Estimates from a network trained on simulations for possibly hypothetical materials.

Task: estimate the ML-r2SCAN result for strontium manganese fluoride (SrMnF5) (Cc, No. 9).
Answer: intensity of the strongest infrared line 386 km/mol

Q: What does ML-r²SCAN+rVV10 and r²SCAN give for TiTeF8 (I-4)?
A: The intensity of the strongest infrared line is 1615 km/mol.

Task: estimate the ML-r²SCAN+rVV10 and r²SCAN result for potassium lead sulfide (K2PbS3) (C2/m, No. 12).
Answer: intensity of the strongest infrared line 380 km/mol

Task: estimate the ML-r2SCAN result for Cu3SnBPtO9 (I41md).
Answer: intensity of the strongest infrared line 2345 km/mol

Task: estimate the ML-r2SCAN result for Sc2MoO3(SeO3)3 (P-1, No. 2).
Answer: intensity of the strongest infrared line 2278 km/mol

Q: What does ML-r2SCAN give for GaCl2F (Pnna, No. 52)?
A: The intensity of the strongest infrared line is 207 km/mol.

Task: estimate the ML-r2SCAN result for Ga5P3Te2S (Pmm2, No. 25).
Answer: intensity of the strongest infrared line 660 km/mol

Task: estimate the ML-r²SCAN+rVV10 and r²SCAN result for MoF6 (Pnma).
Answer: intensity of the strongest infrared line 480 km/mol

Q: What does ML-r2SCAN give for YCo(CN)6 (P63/mmc, No. 194)?
A: The intensity of the strongest infrared line is 1942 km/mol.

Q: What does ML-r²SCAN+U and HSE06 give for rubidium potassium molybdenum fluoride (Rb2KMoF6) (Fm-3m, No. 225)?
A: The intensity of the strongest infrared line is 1154 km/mol.

Q: What does ML-r2SCAN give for gold yttrium oxide (AuYO3) (Cmmm, No. 65)?
A: The intensity of the strongest infrared line is 1089 km/mol.

Task: estimate the ML-r2SCAN result for Sr2S3O8 (C2/c, No. 15).
Answer: intensity of the strongest infrared line 1547 km/mol

Task: estimate the ML-r2SCAN result for Na4SnO4 (P-1).
Answer: intensity of the strongest infrared line 458 km/mol

Q: What does ML-r²SCAN+U and HSE06 give for lanthanum nickel vanadium oxide (La2NiVO6) (R-3, No. 148)?
A: The intensity of the strongest infrared line is 2933 km/mol.

Task: estimate the ML-r2SCAN result for In3AsO7 (C2221).
Answer: intensity of the strongest infrared line 1165 km/mol

Q: What does ML-r²SCAN+rVV10 and r²SCAN give for Si(O2)F2 (P-1, No. 2)?
A: The intensity of the strongest infrared line is 610 km/mol.

Q: What does ML-r2SCAN give for Y2O(CN2)2 (C2/c, No. 15)?
A: The intensity of the strongest infrared line is 4289 km/mol.

Task: estimate the ML-r2SCAN result for Y2TiZnTeS2O3 (P-1, No. 2).
Answer: intensity of the strongest infrared line 1876 km/mol

Q: What does ML-r2SCAN give for C9H17NO3 (P21, No. 4)?
A: The intensity of the strongest infrared line is 1041 km/mol.

Task: estimate the ML-r2SCAN result for Mg2Sn2AsP3 (C2, No. 5).
Answer: intensity of the strongest infrared line 564 km/mol

Task: estimate the ML-r²SCAN+U and PBEsol+U result for WTe2O6 (P42/mnm, No. 136).
Answer: intensity of the strongest infrared line 4166 km/mol

Q: What does ML-r²SCAN+U and HSE06 give for iron scandium oxide (FeSc2O4) (I41/amd, No. 141)?
A: The intensity of the strongest infrared line is 2459 km/mol.

Task: estimate the ML-r2SCAN result for aluminum hafnium oxide (Al4Hf3O12) (P-1, No. 2).
Answer: intensity of the strongest infrared line 2029 km/mol

Q: What does ML-r²SCAN+rVV10 and r²SCAN give for InGa2As3 (Cc)?
A: The intensity of the strongest infrared line is 274 km/mol.

Task: estimate the ML-r2SCAN result for Be2Si2AsP3 (C2, No. 5).
Answer: intensity of the strongest infrared line 589 km/mol

Task: estimate the ML-r²SCAN+rVV10 and r²SCAN result for NaP4O6Br (P6/mmm).
Answer: intensity of the strongest infrared line 6119 km/mol

Task: estimate the ML-r²SCAN+U and HSE06 result for Ba7CoFe6F34 (C2/m).
Answer: intensity of the strongest infrared line 1674 km/mol

Task: estimate the ML-r2SCAN result for samarium titanium oxide (Sm2Ti3O9) (P-3c1, No. 165).
Answer: intensity of the strongest infrared line 5512 km/mol

Q: What does ML-r²SCAN+rVV10 and r²SCAN give for In8Te3Se6S3 (R3m, No. 160)?
A: The intensity of the strongest infrared line is 1328 km/mol.

Q: What does ML-r2SCAN give for In2Ga3Ag5Te3S7 (Pc, No. 7)?
A: The intensity of the strongest infrared line is 644 km/mol.

Q: What does ML-r2SCAN give for KNaGa2Ti4O12 (P21/m, No. 11)?
A: The intensity of the strongest infrared line is 3473 km/mol.

Q: What does ML-r2SCAN give for Ba4CaAu2O8 (I4/mmm)?
A: The intensity of the strongest infrared line is 2931 km/mol.